Estimated by a model fitted to DFT

formula	functional	remark	separation work [J m-2]
P42/nmc Nb4O5(100) on R-3m Ba2NF(10-14)	ML-estimated r2SCAN+rVV10	this method failed a lab check: work of separation	1.83
ZrSi(001) [Cmcm]/CaTi2O4(001) [Cmcm]	ML-estimated r2SCAN+rVV10	-	1.66
Pt(111) [Fm-3m]/K3Sb(0001) [P6_3/mmc]	ML-estimated r2SCAN+rVV10	this method failed a lab check: work of separation	1.26
SiO2(001) [P4_12_12]/Ca2Sn(100) [Pnma]	ML-estimated r2SCAN+rVV10	-	2.58
YZn(110) [Pm-3m]/YAlO3(110) [Pnma]	ML-estimated r2SCAN+rVV10	this method failed a lab check: work of separation	1.87